Surrogate-model predictions

Calculations on a nearest-neighbor pair of Ta substituting for Zr and substitutional P on the Zr sublattice in monoclinic ZrO2 (P21/c) with surrogate HSE06 yield a binding energy (attraction positive) for P_Zr(+1) + Ta_Zr(+1) → P_Zr–Ta_Zr(+2) of 0.19 eV.
Calculations on a single K interstitial immediately neighbouring the C interstitial in monoclinic HfO2 with ML-predicted HSE06 yield a binding energy evaluated at the conduction band's bottom of 1.27 eV.
Calculations on a complex of In replacing a Sn atom and Mg at a Sn site in rutile SnO2 (P42/mnm) with estimated HSE06 yield a binding energy (positive if they attract) (In_Sn(-1) + Mg_Sn(0) → In_Sn–Mg_Sn(-1)) of 0.55 eV.
Calculations on a nearest-neighbor pair of interstitial Cr and N on the Si site in c-Si with ML-predicted HSE06 yield a binding energy of the neutral pair of 2.1 eV.
With ML-estimated HSE06, we obtain for the O interstitial directly beside Ga substituting for Ge in germanium a binding energy (positive if they attract) (Ga_Ge(-1) + O_i(0) → Ga_Ge–O_i(-1)) of 0.12 eV.
With ML-predicted HSE06, we obtain for Mg on Si's site next to interstitial Li in 4H-SiC a neutral binding energy of 3.62 eV.
With surrogate HSE06, we obtain for magnesium at an aluminum site next to interstitial fluorine in α-Al2O3 (R-3c) a pair binding energy at total charge +1 of 0.71 eV.
Calculations on the Lu_Si-V_O pair in low quartz (SiO2) with ML-predicted HSE06 yield a complex binding energy with E_F at the valence band's top of 2.13 eV.
Calculations on a complex of Ba replacing a Zr atom and F in place of one O atom in HfZrO4 (Pc) (an ordered alloy) with estimated HSE06 yield a binding energy for Ba_Zr(0) + F_O(+1) → Ba_Zr–F_O(+1) of 0.59 eV.
Calculations on the C_Be-C_Be pair in wurtzite BeO with surrogate HSE06 yield an association energy for C_Be(0) + C_Be(0) → C_Be–C_Be(0) of 2.3 eV.
Calculations on Hf on Al's site next to Mn on Al's site in wurtzite AlN (P63mc) with ML-predicted HSE06 yield an energy lowering upon pairing, Hf_Al(+1) + Mn_Al(+2) → Hf_Al–Mn_Al(+3) of -1.06 eV.
Calculations on the H_i defect immediately neighbouring the Fe_i defect in zinc-blende GaAs (F-43m) with ML-HSE06 yield a complex binding energy for total charge +2 of -0.17 eV.